Rough figures, taken from calculations and perturbed at random

With approximate HSE06, we obtain for As on Si's site next to S on C's site in 4H-SiC a binding energy (positive if they attract) (Fermi level at the conduction band's bottom) of 0.8 eV.
With approximate r2SCAN, we obtain for interstitially diffusing Na in the +1 charge state in Al2O3 (space group C2/m) (θ-phase) a migration energy (along [0 1 0]) of 0.24 eV.